Learned estimates of DFT results for possibly hypothetical materials (not simulated directly)

ML-r2SCAN + SOC gives CsTlB2Cl8 in R-3 a spin splitting of the conduction band of 0 meV.

ML-r2SCAN + SOC predicts that Na2SiTeSeS in C2/m has a spin splitting of the conduction band of 0 meV.

ML-r2SCAN + SOC predicts that C16H16Cl2O in P-1 has a spin splitting of the conduction band of 0 meV.

ML-r2SCAN + SOC predicts that MgBSeS in Cc has a spin splitting of the conduction band of 0 meV.

ML-r2SCAN + SOC predicts that SbBO3 in Pna2_1 has a spin splitting of the conduction band of 40 meV.

ML-r2SCAN + SOC gives K2SrCl4 in Pbam a spin splitting of the conduction band of 0 meV.

ML-r2SCAN + SOC predicts that Rb4As3PS12 in Pca2_1 has a spin splitting of the conduction band of 0 meV.

ML-r2SCAN + SOC predicts that P13H16O in Cc has a spin splitting of the conduction band of 0 meV.

ML-r2SCAN + SOC predicts that AgAlW2O8 in C2/c has a spin splitting of the conduction band of 0 meV.

ML-r2SCAN + SOC predicts that La(SH)2I in P2_1/m has a spin splitting of the conduction band of 0 meV.

ML-r2SCAN + SOC gives Y3BiS6 in Ia-3 a spin splitting of the conduction band of 0 meV.

ML-r2SCAN + SOC predicts that Cs3YO3 in C2/m has a spin splitting of the conduction band of 0 meV.

ML-r2SCAN + SOC predicts that Rb6Na4Sc3I2O17 in P-3m1 has a spin splitting of the conduction band of 0 meV.

ML-r2SCAN + SOC gives Na2PdV2Se8 in P-1 a spin splitting of the conduction band of 0 meV.

ML-r2SCAN + SOC gives Li2TaAg2F11 in C2/m a spin splitting of the conduction band of 0 meV.

ML-r2SCAN + SOC predicts that Ca3In2N4 in Pnnm has a spin splitting of the conduction band of 0 meV.

ML-r2SCAN + SOC predicts that Zn3BeSe4 in P-43m has a spin splitting of the conduction band of 0 meV.

ML-r2SCAN + SOC gives Sm2Si2O7 in P-1 a spin splitting of the conduction band of 0 meV.

ML-r2SCAN + SOC gives Ba3SnF2 in Cmcm a spin splitting of the conduction band of 0 meV.

ML-r2SCAN + SOC gives Sn2GeS4 in Ama2 a spin splitting of the conduction band of 22 meV.

ML-r2SCAN + SOC predicts that Mg2Co2S5 in P-3m1 has a spin splitting of the conduction band of 0 meV.

ML-r2SCAN + SOC predicts that Na4Zn3Hg3AsBr9 in Pmma has a spin splitting of the conduction band of 0 meV.

ML-r2SCAN + SOC gives C7H4BClF3KO in P2_1/c a spin splitting of the conduction band of 0 meV.

ML-r2SCAN + SOC gives ordered Na0.5Li1.5HfN2 in P3m1 a spin splitting of the conduction band of 0 meV.

ML-r2SCAN + SOC predicts that Cs3TaSb8 in C2 has a spin splitting of the conduction band of 13 meV.

ML-r2SCAN + SOC gives ordered AgGaTe1.5S0.5 in Cm a spin splitting of the conduction band of 9 meV.

ML-r2SCAN + SOC predicts that SrTeSe2 in Pmc2_1 has a spin splitting of the conduction band of 87 meV.

ML-r2SCAN + SOC predicts that Mg2TcGaH6 in P1 has a spin splitting of the conduction band of 4 meV.

ML-r2SCAN + SOC gives tetragonal Tb2Ge2O7 a spin splitting of the conduction band of 0 meV.

ML-r2SCAN + SOC predicts that RbBaAsS4 in P4/mnc has a spin splitting of the conduction band of 0 meV.

ML-r2SCAN + SOC gives Li2MgThSe4 in P2/m a spin splitting of the conduction band of 0 meV.

ML-r2SCAN + SOC predicts that ZrSe3F16 in P-1 has a spin splitting of the conduction band of 0 meV.